PbS₇ (space group I4/m) by ML-r2SCAN+rVV10 => cohesive energy (E_coh) 3.15 eV atom⁻¹
BaO₆SnTe (space group P312) by ML-r2SCAN => band-gap shift per unit pressure 48 meV/GPa